Estimated by a model fitted to DFT

zincblende boron nitride, migration of the Ru interstitial, +2 charge state | ML-estimated r2SCAN meta-GGA | migration barrier: 3.19 eV
theta-alumina, Hf substituting for Al next to Nb substituting for Al | ML-HSE06 hybrid DFT (remark: shallow levels aren't counted) | E(2+/+) - E_VBM: 3.6 eV
3C-silicon carbide in F-43m, no. 216, Bi substituting for Si next to F substituting for Si | ML-estimated HSE06 hybrid DFT (remark: shallow levels aren't counted) | E(0/-) - E_VBM: 2.16 eV
quartz-type germanium dioxide, S substituting for O next to a Li interstitial defect | estimated HSE06 hybrid DFT | binding energy E_b (S_{O}^•• + Li_{i}^• → (S_{O}-Li_{i})^•••, positive = bound): -1.14 eV